Rough figures, taken from calculations and perturbed at random

- diamond cubic Si (space group Fd-3m), C on Si's site next to interstitial H: approximate HSE06 hybrid DFT Eb for p-type limit, EF = Ev (> 0 is attractive) 0.29 eV
- θ-Al2O3 (space group C2/m), vacancy of Al next to a vacancy of O: approximate HSE06 hybrid DFT (remark: v_Al(-3) may not be converged) Eb for n-type limit, EF = Ec (> 0 is attractive) 0.02 eV
- monoclinic HfO2 (space group P2_1/c), complex formed by a lutetium-for-hafnium substitution and a sulfur-for-oxygen substitution: approximate HSE06 hybrid DFT (remark: a level of Lu_Hf–S_O may be missing) Eb for (Lu_Hf–S_O)^{+} formed from Lu_Hf^{-} + S_O^{2+} (> 0 is attractive) 0.52 eV